Estimates for ideal, clean interfaces

film of defect chalcopyrite ZnAl2Se4 (001) on cubic NaCl (100) by estimated r2SCAN+rVV10 => interfacial work of separation 0.5 J/m^2